Learned estimates of DFT results (not calculations).

[ML-r²SCAN and r²SCAN+rVV10] Li₂HfSe₃ in C2/m: electronic polarisability = 19.8 Å³ per formula unit
[ML-r²SCAN and r²SCAN+rVV10] Fr2SiP2 in Ibam: electronic polarisability = 25.2 Å³ per formula unit
[ML-HSE06] RaCoSbO₅ in C2/c: electronic polarisability = 14.3 Å³ per formula unit
[ML-r²SCAN and HSE06] Ra₂AlNbO₆ in I4/m: electronic polarisability = 16.9 Å³ per formula unit
[ML-HSE06] Sr₃Th₂ZrP₆ in C2/m: electronic polarisability = 50.0 Å³ per formula unit
[ML-r²SCAN and r²SCAN+rVV10] RbP₂ in P6₃/mmc: electronic polarisability = 12.1 Å³ per formula unit
[ML-r²SCAN+U and HSE06] Cu8Fe2O5(TaO4)4 in C2: electronic polarisability = 53.0 Å³ per formula unit
[ML-HSE06] Rb2TeF6 in P21/c: electronic polarisability = 11.1 Å³ per formula unit
[ML-HSE06] AgBiRh₂IBr in P2₁2₁2₁: electronic polarisability = 24.9 Å³ per formula unit
[ML-r²SCAN+U and HSE06] Y₃NiO₇ in C222₁: electronic polarisability = 19.8 Å³ per formula unit
[ML-HSE06] Sm(OH)₂Cl in Pnma: electronic polarisability = 7.3 Å³ per formula unit
[ML-HSE06] NaLi₂BAs₂O₈ in P1̄: electronic polarisability = 12.9 Å³ per formula unit